Surrogate-model predictions

Within ML-predicted r2SCAN, Au_int, q = +1 in zinc-blende BAs is found to have a migration enthalpy of 1.2 eV. Substitutional C on the Zn sublattice diffusing with a Zn vacancy, q = 0 in ZnSe (zinc-blende) was studied in ML-estimated r2SCAN, where its migration barrier equals 2.43 eV. Within ML-r2SCAN, S substituting C and migrating via a C vacancy in the -1 charge state in SiC (3C) is found to have a migration barrier of 3.88 eV. Diffusion of interstitial vanadium in zinc-blende ZnS (charge state +3) was studied in ML-r2SCAN meta-GGA, where its migration barrier equals 1.25 eV. Within ML-estimated HSE06, the interstitial Co atom carrying total charge +3 in zinc-blende AlAs is found to have a hopping barrier for long-range diffusion of 1.3 eV. Within ML-predicted HSE06, Se(O) diffusing via V(O), q = +2 in quartz-type GeO2 is found to have a migration enthalpy of 2.99 eV. Within ML-predicted r2SCAN, H_i, q = -1 in SnO (tetragonal) is found to have a migration barrier of 0.61 eV. Interstitial Sn in the +2 charge state in ZrSiO4 (zircon-type) was studied in ML-r2SCAN, where its migration energy equals 0.52 eV. B(i) in the -3 charge state in HfO2 (polar orthorhombic) was studied in ML-predicted r2SCAN, where its diffusion barrier equals 1.35 eV. Within surrogate HSE06, the 0 state of the W_Ga-V_Ga pair in zinc-blende GaP is found to have a migration enthalpy of 2.5 eV. Within ML-predicted r2SCAN, W in interstitial configuration with charge +2 in garnet Y3Al5O12 is found to have a long-range migration barrier of 1.41 eV. Within estimated r2SCAN, Br on O moving with a neighbouring V_O carrying total charge +3 in α-Al2O3 is found to have an activation energy for migration of 3.01 eV.